Properties predicted by machine learning for materials that may not exist.

compound  symmetry  system  functional  remark  result
NaMoO₃  P4/mbm  (102)-oriented surface  ML-r2SCAN  -  γ_surf 1.21 J m⁻²
Ce₄Co₂Sn₅  C2/m  -  ML-r2SCAN  -  bulk modulus 61 GPa
orthorhombic perovskite BaTiO₃ (100) on top of rhombohedral BaTiO₃ (112̄0)  -  -  ML-r²SCAN+rVV10 with HSE06 band edges  -  valence band offset (film relative to the substrate) 0.37 eV
glassy Si₃₃Sb₄₇S₂₀  -  -  ML-r²SCAN+rVV10  a learned potential made the glass  mass per unit volume 4.29 g cm⁻³
barium chloride fluoride  P4/nmm  missing Cl atom  ML-DD-RSH-CAM  further charges may be stable  acceptor ionization energy (0/-1) 7.80 eV
amorphous Si75Ir25 oxynitride with 11% N  -  -  ML-r²SCAN+rVV10  a learned potential made the glass  Young's modulus (Y) 83 GPa
amorphous In57Ga21Y12Na10 oxide  -  -  ML-r²SCAN+rVV10  a learned potential made the glass  mass per unit volume 6.03 g cm⁻³
Mg₂ZnP₂  P3m1  In atom occupying a Zn lattice site  ML-HSE06  further charges may be stable  transition level ε(+1/0) measured from the VBM 1.57 eV
BaLaAu₃  Cmcm  -  ML-r2SCAN  -  bulk modulus 56 GPa
NiSi (011) on top of Bi₂TeO₅ (100)  -  -  ML-r²SCAN+rVV10 with HSE06 band edges  this method failed a lab check  Schottky barrier Φn 0.49 eV
ordered Hf₀.₅Zr₀.₅Cu  P6₃/m  -  ML-r2SCAN  -  Drude plasma energy ħΩ_p 2.62 eV
YH₂ (111) on top of ZnSiO₃ (010)  -  -  ML-r²SCAN+rVV10 with HSE06 band edges  this method failed a lab check  Schottky barrier Φn 0.85 eV
glassy (SnO₂)₀.₆₃₂(Ga₂O₃)₀.₁₈₇(In₂O₃)₀.₁₀₃(ZnO)₀.₀₇₇  -  -  ML-r²SCAN+rVV10  a learned potential made the glass  energy of formation from the elements -1.81 eV/atom
In(101) on YVO4(110) (zircon structure)  -  -  ML-r²SCAN+rVV10 with HSE06 band edges  -  Schottky barrier Φn 0.24 eV
Y2CdGa9  P4/mmm  -  ML-r2SCAN  -  formation energy per atom -0.29 eV/atom
interface of NaTaO₃ with KₓNa₁₋ₓTaO₃ (x = 0.5) on BaSn₀.₂₅Ti₀.₇₅O₃(001)  -  -  an ML model of a dielectric-dependent hybrid + SOC  this method failed a lab check  conduction band offset (K₀.₅Na₀.₅TaO₃ relative to NaTaO₃) -0.19 eV
ScPt3  Pm-3m  (111) surface  ML-r²SCAN+rVV10  -  E_vac − EF 4.93 eV
Cd₂In₇GaAs₈S₂  R3̄  -  ML-r²SCAN, quasi-harmonic to first order  -  r2SCAN-calculated average linear thermal expansivity at room temperature 5.8 10⁻⁶/K
(La,Pa)Ox-inserted amorphous SiO₂/HfO₂ (inserted cations: 50% La, 50% Pa)  -  -  ML-r2SCAN  a learned potential made the glass; this method failed a lab check; the HfO2 is largely crystalline  shift in threshold voltage -0.347 V
CsKRbTlNi₂F₈  Pc  -  ML-r2SCAN  -  valence-band hole effective mass 4.9 m0
V₆GeS₉  Cm  single Ge ↔ V site swap, charge: 0  ML-r2SCAN  -  formation energy of a pair of neighbouring anti-site defects 1.62 eV
K2CdP2O7  C2/c  -  ML-r2SCAN  -  high-frequency dielectric constant 2.60
CdTe (110) on top of CsF (110)  -  -  ML-r²SCAN+rVV10 with HSE06 band edges  -  valence band offset (CdTe relative to CsF) 3.35 eV
MnGa₃  P4₂/mnm  -  ML-r2SCAN  without LO-TO splitting  highest optical phonon frequency at Γ 318 1/cm
P63/mmc MoS2(0001) on Ibam SiS2(010)  -  -  ML-r²SCAN+rVV10 with HSE06 band edges  -  valence band offset (MoS₂ relative to SiS₂) 1.25 eV
Yb7ScTe4O8  P21/m  -  ML-r2SCAN  without LO-TO splitting  highest optical phonon frequency at Γ 589 1/cm
interface of Hg₀.₆₂₅Zn₀.₃₇₅S₀.₈₁₂₅Te₀.₁₈₇₅ with Zn₀.₀₆₂₅Cd₀.₆₂₅Mg₀.₃₁₂₅S on Zn₀.₀₆₂₅Cd₀.₉₃₇₅S(001)  -  -  ML-HSE06 + SOC  this method failed a lab check  conduction band offset (Zn₀.₀₆₂₅Cd₀.₆₂₅Mg₀.₃₁₂₅S relative to Hg₀.₆₂₅Zn₀.₃₇₅S₀.₈₁₂₅Te₀.₁₈₇₅) 0.89 eV
CsCuPo₃Se  P2₁2₁2₁  -  ML-r²SCAN+rVV10  -  electron effective mass m* 0.32 m0
Ga3RhO6  R3  (10-11) surface, from the bulk band edges  ML-r²SCAN+rVV10  -  ionisation energy 6.71 eV
Ba₃As₂O₈ (0001) on a Li₃TaO₄ (001) substrate  -  -  ML-r²SCAN+rVV10  this method failed a lab check  work of separation (WoS) 0.76 J m⁻²
KLiYF5  P21/c  -  ML-r2SCAN  -  electron effective mass m* 0.66 m0
glassy (SiO₂)₀.₃₁(Al₂O₃)₀.₁₄₉(MgO)₀.₂₈₇(SrO)₀.₂₅₃  -  -  an ML model of a learned potential  -  density (d) 3.17 g cm⁻³